Na4Sr7Hg2Sb6As (#2) by ML-r²SCAN and r²SCAN+rVV10 → electronic contribution to the dielectric constant 9.9
CaZnOS (calcium zinc oxysulfide) (#2) by ML-r²SCAN → electronic contribution to the dielectric constant 4.37
CaZn(AsO4)F (C2/c) by ML-HSE → electronic contribution to the dielectric constant 2.94
La18Nd6Sb2O41 (R-3m) by ML-r²SCAN → electronic contribution to the dielectric constant 4.09
Cs3SbSe4 (#217) by ML-r²SCAN and r²SCAN+rVV10 → electronic contribution to the dielectric constant 3.93
KYbP3O9 (#188) by ML-PBEsol+U → electronic contribution to the dielectric constant 2.74
magnesium indium tin nitride MgIn2SnN4 (#121) by ML-r²SCAN → optical dielectric constant calculated with r2SCAN 6.98
iron indium iridium oxide FeInIrO6 (#163) by ML-HSE → electronic contribution to the dielectric constant 9.4
Mg2V2O7 (magnesium pyrovanadate) (#99) by ML-HSE → electronic contribution to the dielectric constant 3.27
La2Bi2Sn3O12 (Pm) by ML-HSE → electronic contribution to the dielectric constant 4.63
LiSi2N3 (I-4m2) by ML-r²SCAN → electronic contribution to the dielectric constant 4.12
neodymium yttrium scandium oxide Nd6YScO12 (#190) by ML-HSE06, on the structure from r²SCAN → electronic contribution to the dielectric constant 3.84
Y4ZrSn3P4O24 (#164) by ML-r²SCAN → electronic contribution to the dielectric constant 3.29
BiAsS3 (#36) by ML-r²SCAN → optical dielectric constant calculated with r2SCAN 12.6
AgGa3As2S2 (#115) by ML-r²SCAN → optical dielectric constant calculated with r2SCAN 8.9
calcium tin platinum fluoride Ca2SnPt3F12 (#141) by ML-r²SCAN+U and HSE06 → electronic contribution to the dielectric constant 3.00
BaPd(SO4)2 (#12) by ML-r²SCAN → electronic contribution to the dielectric constant 2.89
AgCdInS3 (I-42d) by ML-r²SCAN → optical dielectric constant calculated with r2SCAN 6.25
potassium manganese iodide KMnI3 (#194) by ML-r²SCAN+U+rVV10 and HSE06 → electronic contribution to the dielectric constant 3.76
Hf2Ti3BiSb4Ir3Rh2 (#119) by ML-r²SCAN → optical dielectric constant calculated with r2SCAN 17.9
yttrium nickel oxide Y2NiO4 (#157) by ML-PBEsol+U → electronic contribution to the dielectric constant 4.71
Cr2VBO6 (#33) by ML-r²SCAN → electronic contribution to the dielectric constant 5.52
NiF2 (nickel fluoride) (#136) by ML-HSE → electronic contribution to the dielectric constant 2.44
barium copper scandium telluride BaCuScTe3 (#63) by ML-r²SCAN → electronic contribution to the dielectric constant 9.6
Li4P2O7 (lithium pyrophosphate) (#14) by ML-HSE → electronic contribution to the dielectric constant 2.28
V3Ag9Se4S8 (#200) by ML-r²SCAN → optical dielectric constant calculated with r2SCAN 7.68
Zn2SiSe4 (I-42m) by ML-r²SCAN → optical dielectric constant calculated with r2SCAN 6.05
rubidium vanadium oxide Rb2V2O7 (#2) by ML-r²SCAN+U and HSE06 → electronic contribution to the dielectric constant 2.80
Mg6GeO8 (#225) by ML-r²SCAN → electronic contribution to the dielectric constant 2.96
Ca3Fe2Ge3O12 (#230) by ML-r²SCAN+U and HSE06 → electronic contribution to the dielectric constant 3.66
Pa4Sr3Ge2N6 (#12) by ML-r²SCAN → electronic contribution to the dielectric constant 15.0
barium magnesium arsenide Ba2MgAs2 (#72) by ML-r²SCAN and r²SCAN+rVV10 → electronic contribution to the dielectric constant 8.00